# Predictions of a model fitted to DFT (not calculations)

1. Ba3P2S8 (space group P21/c): ML-r2SCAN+rVV10 predicted band gap 2.5 eV
2. monolayer MoTe2 on Ag(111): ML-r2SCAN+rVV10 unrelaxed work of separation 0.8 J/m²
3. AlTi4Te8 (space group C2/m, #12), (201) slab: ML-r²SCAN surface energy 0.2 J/m²
4. Y4PdRh3 (space group Pm, #6): ML-r²SCAN formation energy -0.9 eV per atom